Crystal & Symmetry & Method & Free-carrier plasma frequency [eV] \\
\hline
BaIrGeBi & #129 & ML-r2SCAN+rVV10 & 4.7 \\
Al6Ag6Sr & #150 & ML-r2SCAN & 4.0 \\
AlHf5 & #65 & ML-r2SCAN & 3.1 \\
La3Ni15Sb2Pt10 & #166 & ML-r2SCAN & 2.5 \\
Ta3Ti2P6 & #65 & ML-r2SCAN & 3.6 \\
Rb5Ce3 & #63 & ML-r2SCAN & 1.3 \\
Al8MgCa3 & #160 & ML-r2SCAN & 5.5 \\
Zn9Mg2Y & #166 & ML-r2SCAN & 4.7 \\